Within ML-r2SCAN+rVV10, amorphous Si$_{0.32}$B$_{0.12}$Te$_{0.56}$ (remark: a learned potential made the glass) is found to have a Young's modulus (Y) of 21.9 GPa.

Within ML-r2SCAN, amorphous Ta$_{0.5}$Ni$_{0.05}$Si$_{0.16}$B$_{0.29}$ (remark: a learned potential made the glass; the modulus is about 15% above a fully relaxed glass's) is found to have a Young's modulus (Y) of 239 GPa.

Within ML-r2SCAN, Co$_{0.57}$Zr$_{0.24}$Cr$_{0.19}$ glass (remark: a learned potential made the glass; the modulus is about 15% above a fully relaxed glass's) is found to have a Young's modulus (Y) of 117 GPa.

amorphous La55H28N13C4 at 1.741 g/cm³ was studied in ML-r2SCAN+rVV10 (remark: a learned potential made the glass), where its Young's modulus (Y) equals 37.4 GPa.

amorphous Si$_{0.59}$Zn$_{0.23}$P$_{0.18}$O$_{1.86}$ was studied in ML-r2SCAN+rVV10 (remark: a learned potential made the glass), where its Young's modulus (Y) equals 57 GPa.

Within ML-r2SCAN+rVV10, amorphous Si$_{0.1}$As$_{0.33}$Te$_{0.57}$ (remark: a learned potential made the glass) is found to have a Young's modulus (Y) of 18.9 GPa.

Within ML-r2SCAN+rVV10, amorphous Al82Si18 oxynitride with 28% N (remark: a learned potential made the glass) is found to have a Young's modulus (Y) of 175 GPa.

Fe$_{0.6}$Mo$_{0.14}$Co$_{0.12}$B$_{0.14}$ glass was studied in ML-r2SCAN (remark: a learned potential made the glass; the modulus is about 15% above a fully relaxed glass's), where its Young's modulus (Y) equals 166 GPa.

Within ML-r2SCAN, amorphous Fe47P30Se13Cr10 (remark: a learned potential made the glass; the modulus is about 15% above a fully relaxed glass's) is found to have a Young's modulus (Y) of 102 GPa.

amorphous Sr47Al25Sn18Ga10 oxide was studied in ML-r2SCAN+rVV10 (remark: a learned potential made the glass), where its Young's modulus (Y) equals 77 GPa.

Within ML-r2SCAN+rVV10, amorphous La44Sc32Si12Bi12 oxide (remark: a learned potential made the glass) is found to have a Young's modulus (Y) of 85 GPa.

amorphous Zn$_{0.44}$B$_{0.17}$H$_{0.39}$ was studied in ML-r2SCAN (remark: a learned potential made the glass; the modulus is about 15% above a fully relaxed glass's), where its Young's modulus (Y) equals 72 GPa.